# Neural-network predictions for real and hypothetical materials (not simulated directly)

| crystal | symmetry | case | theory | result |
|---|---|---|---|---|
| Ag1 Bi2 Zr6 | P-62m | - | ML-r2SCAN, quasi-harmonic to first order | direction-averaged linear expansion coefficient αL(300 K) computed with the r2SCAN functional 9.1 ppm/°C |
| Ce2 Si4 Zr3 | I4/mmm | (001) facet | an ML model of the study of adsorption in HSE06+D4 (starting from r2SCAN+rVV10's structures) | CO adsorption energy (HSE06+D4) -2.00 eV |